Machine-learning estimates, not calculations

Formula, Functional, Remark, W_sep [J m⁻²]
Cu3Au-type VIr3 (100)/cubic BaO (100) junction, ML-predicted r2SCAN+rVV10, this method failed a lab check: work of separation, 2.1
α-Co2Si (101)/cubic SrF2 (111) junction, ML-predicted r2SCAN+rVV10, this method failed a lab check: work of separation, 0.7
α-Ti3SiC2 (0001)/cubic AuZn (110) junction, ML-predicted r2SCAN+rVV10, -, 3.9
hexagonal LaGa2 (0001)/pyrochlore Bi2Ir2O7 (111) junction, ML-predicted r2SCAN+rVV10, -, 4.3
P4/mmm FePt(001) on I4/mmm Pt2Si(100), ML-predicted r2SCAN+rVV10, -, 3.9
I41/amd Sn(110) on Cmcm ZrTe5(010), ML-predicted r2SCAN+rVV10, -, 0.4
orthorhombic perovskite YScO3 (001)/orthorhombic OsP2 (010) junction, ML-predicted r2SCAN+rVV10, -, 1.5
hexagonal MoC (10-10)/cubic GaSb (100) junction, ML-predicted r2SCAN+rVV10, this method failed a lab check: work of separation, 1.8
Ce (111)/NaCl (001) interface, ML-predicted r2SCAN+rVV10, this method failed a lab check: a work of adhesion's change between two substrates, 0.5
Sn (100)/ScPO4 (100) interface, ML-predicted r2SCAN+rVV10, this method failed a lab check: a work of adhesion's change between two substrates, 0.4
cubic PtAl (100)/orthorhombic SrSi6N8 (100) junction, ML-predicted r2SCAN+rVV10, this method failed a lab check: work of separation, 2.6
Hf (0001)/LiGaO2 (100) interface, ML-predicted r2SCAN+rVV10, this method failed a lab check: a work of adhesion's change between two substrates, 2.7